non-crystalline Ti0.54Pb0.46O1.54; ML-r²SCAN+rVV10 (remark: a learned potential made the glass); modulus of elasticity 55 GPa
amorphous Ga48Hf20Al18Zn14 oxide; ML-r²SCAN+rVV10 (remark: a learned potential made the glass); modulus of elasticity 122 GPa
non-crystalline La0.51Zr0.3Hf0.19OxNy (N/(N+O) = 0.48); ML-r²SCAN+rVV10 (remark: a learned potential made the glass); modulus of elasticity 97 GPa
non-crystalline Ti0.72Zr0.28O2; ML-r²SCAN+rVV10 (remark: a learned potential made the glass); modulus of elasticity 129 GPa
amorphous In52Sn48 oxide; ML-r²SCAN+rVV10 (remark: a learned potential made the glass); modulus of elasticity 118 GPa
non-crystalline Ge31S39Sb30; ML-r²SCAN+rVV10 (remark: a learned potential made the glass); modulus of elasticity 32 GPa
amorphous Ti47Ta53; ML-DFT (r2SCAN) (remark: a learned potential made the glass; the modulus is about 15% above a fully relaxed glass's); modulus of elasticity 103 GPa
non-crystalline Si0.43Al0.3Hf0.27OxNy (N/(N+O) = 0.34); ML-r²SCAN+rVV10 (remark: a learned potential made the glass); modulus of elasticity 148 GPa
non-crystalline As13Ge19Sb42Te26; ML-r²SCAN+rVV10 (remark: a learned potential made the glass); modulus of elasticity 29 GPa
amorphous Ge54S21Se25; ML-r²SCAN+rVV10 (remark: a learned potential made the glass); modulus of elasticity 37 GPa
non-crystalline Si0.55B0.35Al0.1O1.775; ML-r²SCAN+rVV10 (remark: a learned potential made the glass); modulus of elasticity 50 GPa
non-crystalline Si0.51P0.37Al0.12O2.125; ML-r²SCAN+rVV10 (remark: a learned potential made the glass); modulus of elasticity 60 GPa